Machine-learning estimates, not calculations

| Compound | Functional | Remark | Interface separation energy [J/m2] |
|---|---|---|---|
| CsCl-type HoRh (111) on rhombohedral aluminum fluoride (0001) | ML-estimated r2SCAN+rVV10 | this method failed a lab check: work of separation | 1.73 |
| tetragonal tin (101) on hexagonal dihafnium sulfide (0001) | ML-estimated r2SCAN+rVV10 | - | 3.24 |
| Pm-3m SrMg(100) on I41/amd YSi2(001) | ML-estimated r2SCAN+rVV10 | - | 1.94 |
| tetragonal silver aluminum selenide (101) on orthorhombic Cs2Se3 (110) | ML-estimated r2SCAN+rVV10 | - | 0.53 |
| hexagonal Hf5Al3N (10-11) on tetragonal MnGa (001) | ML-estimated r2SCAN+rVV10 | - | 3.37 |
| cubic vanadium dihydride (110) on A15 tungsten (110) | ML-estimated r2SCAN+rVV10 | - | 4.68 |
| face-centered cubic nickel (110) on tetragonal K2HgO2 (001) | ML-estimated r2SCAN+rVV10 | this method failed a lab check: work of separation | 0.42 |
| rock-salt ThGe (100) on cubic Sc3InN (100) | ML-estimated r2SCAN+rVV10 | - | 3.04 |